Machine-learning estimates, not calculations

formula & functional & remark & work of separation [J/m²] \\
\hline
BaPd(010) deposited on Cu15Si4(110) & ML-estimated r2SCAN+rVV10 & - & 1.87 \\
I4/mmm In(001) on I4122 CdAs2(110) & ML-estimated r2SCAN+rVV10 & this method failed a lab check: work of separation & 0.95 \\
P63/mmc AgCoO2(10-10) on P63/mmc AgAlO2(10-10) & ML-estimated r2SCAN+rVV10 & - & 2.7 \\
R-3m PtTe(0001) on P-3m1 Ac2O3(0001) & ML-estimated r2SCAN+rVV10 & this method failed a lab check: work of separation & 1.21 \\
P42/mnm TaO2(100) on R-3 ZnGeO3(0001) & ML-estimated r2SCAN+rVV10 & this method failed a lab check: work of separation & 0.58 \\
Ir(100) deposited on Pt2Si3(0001) & ML-estimated r2SCAN+rVV10 & - & 4.63 \\
ZrN(110) covered by Ir(111) & ML-estimated r2SCAN+rVV10 & this method has passed no lab check, and failed one on pairs that react & 3.93 \\
CoAl(110) on Ta-ended TaN(0001) (ε-TaN structure) & ML-estimated r2SCAN+rVV10 & this method has passed no lab check, and failed one on pairs that react & 5.27 \\
NbRu(110) deposited on NdS(100) & ML-estimated r2SCAN+rVV10 & - & 2.13 \\
GaSb(110) deposited on LaYO3(100) & ML-estimated r2SCAN+rVV10 & - & 1.25 \\
P6/mmm LaCu2(0001) on F-43m GaP(111)B & ML-estimated r2SCAN+rVV10 & this method failed a lab check: work of separation & 2.3 \\
Cu3AsS4(010) deposited on tetragonal GeO2(110) & ML-estimated r2SCAN+rVV10 & - & 0.72 \\
hexagonal NbN(10-12) deposited on Ru(10-11) & ML-estimated r2SCAN+rVV10 & - & 4.89 \\
B-terminated NbB2(0001) covered by Ca(001) & ML-estimated r2SCAN+rVV10 & this method has passed no lab check, and failed one on pairs that react & 3.08 \\
MnIr(101) deposited on Cu(110) & ML-estimated r2SCAN+rVV10 & - & 3.31 \\
Ti2N(110) deposited on t-ZrO2(101) & ML-estimated r2SCAN+rVV10 & this method failed a lab check: work of separation & 2.41 \\
Cu3Sn(100) deposited on CoGa(110) & ML-estimated r2SCAN+rVV10 & - & 2.65 \\
P42/m PdS(101) on F-43m AgI(110) & ML-estimated r2SCAN+rVV10 & - & 1.03 \\
Au(110) deposited on K2Te(110) & ML-estimated r2SCAN+rVV10 & this method failed a lab check: work of separation & 1.04 \\
TbHg(110) deposited on BaZnF4(010) & ML-estimated r2SCAN+rVV10 & this method failed a lab check: work of separation & 0.87 \\
P42/nmc HfO2(001) on R-3m NaYS2(10-14) & ML-estimated r2SCAN+rVV10 & - & 0.75 \\
Cu3Au(110) deposited on ferroelectric orthorhombic HfO2(110) & ML-estimated r2SCAN+rVV10 & this method failed a lab check: work of separation & 1.85 \\
LiBr(100) deposited on FeAs2(101) & ML-estimated r2SCAN+rVV10 & - & 0.36 \\
P4/mmm NbRu(101) on Pm-3m MgPd(110) & ML-estimated r2SCAN+rVV10 & - & 3.58 \\
Ta2N(11-2-1) deposited on Pd2Si(11-21) & ML-estimated r2SCAN+rVV10 & - & 3.63 \\
Ta2GaC(0001) deposited on VRh3(100) & ML-estimated r2SCAN+rVV10 & - & 6.07 \\
cubic ZrO2(111) deposited on hexagonal BN(0001) & ML-estimated r2SCAN+rVV10 & - & 0.41 \\
TaN(10-10) [P-6m2] deposited on SnF4(001) & ML-estimated r2SCAN+rVV10 & this method failed a lab check: work of separation & 0.52 \\
I4/mmm Gd2BiO2(001) on Im-3m Na(100) & ML-estimated r2SCAN+rVV10 & - & 1.37 \\
Pm-3m TbHg(111) on P63/mmc Tm(0001) & ML-estimated r2SCAN+rVV10 & - & 2.34 \\
Fm-3m Pt(100) on Pnma FeB(110) & ML-estimated r2SCAN+rVV10 & - & 4.55 \\
PdGa(111) deposited on Nd2O2S(0001) & ML-estimated r2SCAN+rVV10 & this method failed a lab check: work of separation & 1.34 \\